Estimates from a network trained on simulations for known or invented materials (not first-principles results):

[ML-r2SCAN+rVV10] hexagonal KCe2Te3 (#194): heat of formation = -1.63 eV atom⁻¹
[ML-r²SCAN] hexagonal MgZr4CdN2 (#187): heat of formation = -1.02 eV atom⁻¹
[ML-r2SCAN+rVV10] cubic ordered In0.875Ga0.125Sb (#216): isotopically pure average lattice thermal conductivity at 300 K (r2SCAN, BTE) = 11.3 W/(m K)
[ML-HSE] amorphous As36Ge14Te43S7 (remark: a learned potential made the glass): predicted E_gap (excl. tail states) = 1.48 eV